Machine-learning estimates, not calculations

{"compound": "P4/nmm LaOBr(001) on F-43m AlAs(110)", "method": "ML-estimated r2SCAN+rVV10", "W_sep [J/m^2]": 0.18}
{"compound": "LaZn(100) [Pm-3m]/MgTe(10-10) [P63mc] interface", "method": "ML-estimated r2SCAN+rVV10", "remark": "this method failed a lab check: work of separation", "W_sep [J/m^2]": 1.02}
{"compound": "Pbcn V2C(111) on P4/nmm Ta2Se(001)", "method": "ML-estimated r2SCAN+rVV10", "W_sep [J/m^2]": 1.9}
{"compound": "NbAs(001) [I41md]/GdNbO4(110) [C2/c] interface", "method": "ML-estimated r2SCAN+rVV10", "remark": "this method failed a lab check: work of separation", "W_sep [J/m^2]": 1.83}
{"compound": "YZn(110) [Pm-3m]/W2C(010) [Pbcn] interface", "method": "ML-estimated r2SCAN+rVV10", "W_sep [J/m^2]": 4.01}
{"compound": "TaB(001) [Cmcm]/Sr4As2O(001) [I4/mmm] interface", "method": "ML-estimated r2SCAN+rVV10", "remark": "this method failed a lab check: work of separation", "W_sep [J/m^2]": 1.21}
{"compound": "Ag(100) [Fm-3m]/Na(110) [Im-3m] interface", "method": "ML-estimated r2SCAN+rVV10", "W_sep [J/m^2]": 1.2}
{"compound": "Pm-3n Mo3Ga(110) on P63/mmc PtSb(10-10)", "method": "ML-estimated r2SCAN+rVV10", "W_sep [J/m^2]": 3.29}
{"compound": "ZrN(100) [Fm-3m]/Er(0001) [P63/mmc] interface", "method": "ML-estimated r2SCAN+rVV10", "W_sep [J/m^2]": 2.35}
{"compound": "Ni3Ge(110) [Pm-3m]/InN(11-20) [P63mc] interface", "method": "ML-estimated r2SCAN+rVV10", "remark": "this method failed a lab check: work of separation", "W_sep [J/m^2]": 2.85}
{"compound": "TaNi3(001) [Pmmn]/MoC(11-20) [P-6m2] interface", "method": "ML-estimated r2SCAN+rVV10", "W_sep [J/m^2]": 4.47}
{"compound": "P63/mmc Hf2S(0001) on Pnma Ca3SiO(110)", "method": "ML-estimated r2SCAN+rVV10", "remark": "this method failed a lab check: work of separation", "W_sep [J/m^2]": 1.83}